Estimated by a model fitted to DFT

## P-31m Ta2N(0001) on P42/mnm IrO2(101)
ML-estimated r2SCAN+rVV10 results
work of separation: 6.13 J/m²

## trigonal SiO2(10-11) with a rhombohedral AlF3(01-12) overlayer
ML-estimated r2SCAN+rVV10 results
work of separation: 1.45 J/m²

## MgCu2-type YPt2(100) with a cubic CoSi2(110) overlayer
ML-estimated r2SCAN+rVV10 results
work of separation: 3.49 J/m²

## tetragonal SrS2(112) with a tetragonal Ba3TiS5(001) overlayer
ML-estimated r2SCAN+rVV10 results
work of separation: 0.78 J/m²

## orthorhombic Y3Ge4(001) with a monoclinic Ta2Te3(20-1) overlayer
ML-estimated r2SCAN+rVV10 results
work of separation: 0.92 J/m²

## cubic LaH2(111) with a B2 HoHg(110) overlayer
ML-estimated r2SCAN+rVV10 results
work of separation: 1.53 J/m²

## C2/m Ta2Te3(20-1) on P4/mmm FePd(101)
ML-estimated r2SCAN+rVV10 results
work of separation: 1.2 J/m²

## I-42d CuBS2(101) on Immm RbO(011)
ML-estimated r2SCAN+rVV10 results
work of separation: 0.68 J/m²

## trirutile-type MgTa2O6(100) with a rhombohedral InF3(11-20) overlayer
ML-estimated r2SCAN+rVV10 results
work of separation: 1.79 J/m²

## Im-3m Na(100) on Pm-3m CsPbF3(100)
ML-estimated r2SCAN+rVV10 results
remark: this method failed a lab check: work of separation
work of separation: 0.46 J/m²

## Pmmn RuB2(100) on F-43m ZnSe(111)B
ML-estimated r2SCAN+rVV10 results
remark: this method failed a lab check: work of separation
work of separation: 1.33 J/m²

## monoclinic MoTe2(001) with a full-Heusler Co2MnSn(100) overlayer
ML-estimated r2SCAN+rVV10 results
work of separation: 1.77 J/m²

## cubic SrTiO3(100) with a cubic Co2MnGa(110) overlayer
ML-estimated r2SCAN+rVV10 results
remark: this method failed a lab check: work of separation
work of separation: 1.93 J/m²

## Pm-3n Nb3Au(111) on Cmcm ScSi(010)
ML-estimated r2SCAN+rVV10 results
work of separation: 2.87 J/m²

## cubic Na2Se(110) with a hexagonal ScB2(0001) overlayer
ML-estimated r2SCAN+rVV10 results
remark: this method failed a lab check: work of separation
work of separation: 1.23 J/m²

## monoclinic Pb2O3(100) with a cubic TaN(100) overlayer
ML-estimated r2SCAN+rVV10 results
remark: this method failed a lab check: work of separation
work of separation: 2.75 J/m²

## scheelite-type SrZnF4(001) with a tetragonal NbAs(001) overlayer
ML-estimated r2SCAN+rVV10 results
remark: this method failed a lab check: work of separation
work of separation: 1.53 J/m²

## hexagonal Mg(0001) with an orthorhombic IrSi(010) overlayer
ML-estimated r2SCAN+rVV10 results
work of separation: 2.93 J/m²

## orthorhombic P(010) with a TiO2(101) [I41/amd] overlayer
ML-estimated r2SCAN+rVV10 results
work of separation: 0.32 J/m²

## cubic TiNiSn(110) with a cubic CdS(110) overlayer
ML-estimated r2SCAN+rVV10 results
work of separation: 2.1 J/m²

## Ag(001) on YPO4(100) (zircon structure)
ML-estimated r2SCAN+rVV10 results
remark: this method failed a lab check: a work of adhesion's change between two substrates
work of separation: 0.68 J/m²

## cubic SrO(100) with a MgCu2-type NdPt2(100) overlayer
ML-estimated r2SCAN+rVV10 results
remark: this method failed a lab check: work of separation
work of separation: 1.28 J/m²

## Al3Sc(111) on Ca-ended CaTiO3(010) (orthorhombic perovskite structure)
ML-estimated r2SCAN+rVV10 results
remark: this method failed a lab check: a work of adhesion's change between two substrates
work of separation: 1.12 J/m²

## Cu(001) on YVO4(110)
ML-estimated r2SCAN+rVV10 results
remark: this method failed a lab check: a work of adhesion's change between two substrates
work of separation: 0.85 J/m²

## Imma Zn2SnO4(001) [spinel (100)] on Pbam Ca2SnO4(010)
ML-estimated r2SCAN+rVV10 results
work of separation: 3 J/m²

## monoclinic Sc2Si2O7(110) with a TaN(10-10) [P-62m] overlayer
ML-estimated r2SCAN+rVV10 results
remark: this method failed a lab check: work of separation
work of separation: 2.48 J/m²

## Pnma ThS2(001) on P21/c ZrO2(110)
ML-estimated r2SCAN+rVV10 results
work of separation: 1.25 J/m²

## hexagonal Tm(0001) with a cubic SrHg(111) overlayer
ML-estimated r2SCAN+rVV10 results
work of separation: 1.9 J/m²

## Sr(111) on ZrSi(111)
ML-estimated r2SCAN+rVV10 results
remark: this method has passed no lab check, and failed one on pairs that react
work of separation: 1.56 J/m²

## P63/mmc Os(10-10) on Pnma CaSnO3(010)
ML-estimated r2SCAN+rVV10 results
remark: this method failed a lab check: work of separation
work of separation: 2.23 J/m²

## tetragonal PrOI(001) with a TiAl3-type NbGa3(112) overlayer
ML-estimated r2SCAN+rVV10 results
remark: this method failed a lab check: work of separation
work of separation: 0.31 J/m²

## tetragonal SnO2(101) with a trigonal SrMg2Bi2(0001) overlayer
ML-estimated r2SCAN+rVV10 results
work of separation: 1.58 J/m²